Machine-learning estimates for possibly hypothetical materials (not calculations):

We ran ML-r²SCAN with HSE06's shift on amorphous La–Sb–S (34 at.% La, 13 at.% Sb and 53 at.% S) (remark: a learned potential made the glass; this method failed a lab check) and found that its predicted Tauc gap is 2.2 eV. We ran ML-r²SCAN+rVV10 with HSE06 band edges on BaAl2O4(0001) on ScF3(110) and found that its valence offset (film less substrate) is 2.8 eV. We ran ML-DFT (r2SCAN) on AgRbS2SeZr in P21/m, #11 and found that its mean linear thermal expansion at 300 K is 21 ppm/K. We ran ML-DFT (r2SCAN) on a Co5Si4(321) slab in I4/m, #87 and found that its work function is 4.8 eV.